1. tetragonal copper gallium sulfide (110) with a tetragonal AlGaAs2 (100) [zincblende (110)] overlayer: ML-r²SCAN+rVV10 with HSE06 band edges valence-band offset (AlGaAs2 minus CuGaS2) 0.52 eV
2. rhombohedral calcium carbonate (10-14) with a tetragonal barium tritelluride (101) overlayer: ML-r²SCAN+rVV10 with HSE06 band edges valence-band offset (BaTe3 minus CaCO3) 2.48 eV